Machine-learning estimates, not calculations

estimated HSE gives interstitial Li next to interstitial O in monoclinic HfO2 in P21/c a binding energy E_b (energy released on pairing) for Li_i^+1 + O_i^0 ⇌ (Li_i–O_i)^+1 of 0.25 eV.

surrogate HSE gives a Nb_Mo-Ge_Mo pair in 2H-MoS2 a binding energy E_b (energy released on pairing) for neutral defects of -0.07 eV.

ML-predicted HSE gives a Sn_Si-Ag_Si pair in sinoite (Si2N2O) a binding energy E_b (energy released on pairing) for Fermi energy at the valence band edge of 0.27 eV.

ML-estimated r²SCAN predicts that I migration by the interstitial mechanism in AlN in P63mc (wurtzite, charge +1) has a migration barrier of 1.46 eV.

estimated HSE predicts that a Cl_i-Si_Ga pair in wurtzite GaN has a binding energy E_b (energy released on pairing) for Si_Ga^+1 + Cl_i^0 ⇌ (Si_Ga–Cl_i)^+1 of 0.21 eV.

estimated HSE gives a Na_Al-Br_O pair in sapphire (Al2O3) a binding energy E_b (energy released on pairing) for Br_O^+1 + Na_Al^0 ⇌ (Br_O–Na_Al)^+1 of 1.8 eV.

surrogate HSE predicts that a La_Si-F_C pair in 4H-SiC (remark: shallow levels aren't counted) has an E_CBM - E(0/-1) of 0.24 eV.

ML-HSE predicts that Zn on Mg's site next to interstitial Ni in MgO in Fm-3m (remark: shallow levels aren't counted) has an E(+1/0) - E_VBM of 4.04 eV.

ML-predicted r²SCAN gives migration of the Pd interstitial in ZnTe in F-43m, #216 (zinc-blende, q=0) a migration barrier of 0.42 eV.

ML-predicted HSE gives Mg on Si's site next to Y on Si's site in α-quartz SiO2 in P3221 a binding energy E_b (energy released on pairing) for Mg_Si^-1 + Y_Si^-1 ⇌ (Mg_Si–Y_Si)^-2 of 0.15 eV.

ML-estimated r²SCAN predicts that migration of the Pd interstitial in ZrO2 in P42/nmc, #137 (tetragonal, q=0) has a migration barrier of 1.35 eV.

ML-predicted HSE predicts that a Ge_i-v_Si pair in zinc-blende Si0.5Ge0.5 (an ordered alloy) (remark: shallow levels aren't counted) has an E(-1/-2) - E_VBM of 0.97 eV.

surrogate HSE gives a Fe_i-Al_Hf pair in ordered Hf0.5Zr0.5O2 in Pc, #7 (an ordered alloy) a binding energy E_b (energy released on pairing) for Al_Hf^-1 + Fe_i^+2 ⇌ (Al_Hf–Fe_i)^+1 of 1.27 eV.

surrogate HSE predicts that a H_i-Li_Ti pair in anatase (TiO2) has a binding energy E_b (energy released on pairing) for Li_Ti^+1 + H_i^+1 ⇌ (Li_Ti–H_i)^+2 of 0.33 eV.

ML-predicted HSE predicts that a H_i-Be_Si pair in β-Si3N4 (remark: shallow levels aren't counted) has an E(0/-1) - E_VBM of 0.49 eV.

ML-estimated HSE gives Sc on In's site next to interstitial O in InGaZnO4 in P2/m (an ordered alloy) a binding energy E_b (energy released on pairing) for neutral defects of 0.33 eV.

estimated HSE predicts that a Fe_i-Be_C pair in diamond (C) has a binding energy E_b (energy released on pairing) for Be_C^-2 + Fe_i^+1 ⇌ (Be_C–Fe_i)^-1 of 3.56 eV.

ML-r²SCAN gives migration of the Zr interstitial in WSe2 in P63/mmc, #194 (bulk 2H, q=+1) a migration barrier of 1.8 eV.

surrogate HSE predicts that a Mn_i-Sn_B pair in hexagonal BN has a binding energy E_b (energy released on pairing) for neutral defects of 3.01 eV.

ML-estimated HSE predicts that an O_i-Ti_B pair in zinc-blende BAs has a binding energy E_b (energy released on pairing) for Ti_B^+1 + O_i^0 ⇌ (Ti_B–O_i)^+1 of 0.51 eV.

surrogate HSE gives a Mg_Hf-Ba_Si pair in zircon-type HfSiO4 a binding energy E_b (energy released on pairing) for Ba_Si^-1 + Mg_Hf^-2 ⇌ (Ba_Si–Mg_Hf)^-3 of 0.37 eV.

surrogate HSE predicts that a Ni_i-H_i pair in beta-Ga2O3 in C2/m, #12 has a binding energy E_b (energy released on pairing) for H_i^+1 + Ni_i^+1 ⇌ (H_i–Ni_i)^+2 of -0.33 eV.

ML-estimated HSE predicts that a Zr_Zn-Sn_Zn pair in cubic ZnS has a binding energy E_b (energy released on pairing) for Sn_Zn^0 + Zr_Zn^+2 ⇌ (Sn_Zn–Zr_Zn)^+2 of 0.43 eV.

ML-estimated r²SCAN predicts that migration of the Au interstitial in GaSb in F-43m, #216 (zinc-blende, q=+1) has a migration barrier of 0.36 eV.